Estimates, from a fitted model

# ML-estimated band gap [eV]; ML-estimated static dielectric constant; ML-estimated compression modulus [gigapascals]
Gd0.01La1.99Pt2O7 [Fd-3m, no. 227] | 1.7, 14, 184
Al0.75B0.25N | 6.0, 10, 225
Be0.9Mg0.1Se | 4.0, 7.6, 82
NaZn2GaO4 [Pmn21, no. 31] | 3.7, 7.7, 105
Co2NiWO6 [Fm-3m, no. 225] | 2.4, 15, 170
Al0.26Ga0.74N | 4.0, 10, 204
Cs4Sn(BaI4)3 | 3.1, 9, 11.7
Na4MgSi0.6Ge1.4Se6 | 2.5, 11, 29.8
K0.94Na0.06W3F3O4 | 1.3, 11, 98
CsTbHgSe3 | 2.4, 14, 28.6
Eu2Ta0.9HoSb0.1O6 | 2.0, 21, 136
TiLi0.95Tl0.05Se2 | 0.61, 22, 53
Si0.01Ge0.99Te | 0.65, 100, 36.4
Cd3Sb1.8P0.2 | 0.24, 27, 47.1
Ba2Y6Ti6Mn4O27 | 2.2, 32, 159
Ca3LuSe4Cl | 3.0, 12, 44.0